{"compound": "C24H22N8O8Zn", "space_group": "P-1", "system": "(001) surface, from the bulk band edges", "method": "ML-HSE06 hybrid DFT", "ionisation energy [eV]": 6.51}